Machine-learning estimates for materials that may not exist (not calculations).

compound & symmetry & method & remark & r2SCAN-calculated gap in the absence of spin-orbit effects [eV] \\
\hline
C8H4CuN2O4 & Pnma & ML-DFT (r2SCAN) & - & 1.7 \\
Ba3As3O10Br & P2_12_12_1 & ML-DFT (r2SCAN) & - & 4.5 \\
FrCsLiRhBr6 & C2221 & ML-DFT (r2SCAN) & - & 1.7 \\
BaAgMgF6 & C2/m & ML-DFT (r2SCAN) & - & 1.2 \\
CsInI4 & P21/c & ML-DFT (r2SCAN) & - & 2.7 \\
Hg3OBr4 & P2_13 & ML-DFT (r2SCAN) & - & 1.7 \\
In5Pr9S21 & I-42m & ML-DFT (r2SCAN) & 4f levels left out & 2.1 \\
ZnZrAs2O8 & I-4m2 & ML-DFT (r2SCAN) & - & 4.1 \\
C13H11ZrO5 & P-1 & ML-DFT (r2SCAN) & - & 2.9 \\
PaKH2Cl8 & P-1 & ML-DFT (r2SCAN) & - & 2.9 \\
FYHfTe3 & Pnma & ML-DFT (r2SCAN) & - & 0.5 \\
SrRaTe2 & R-3m & ML-DFT (r2SCAN) & - & 2.1 \\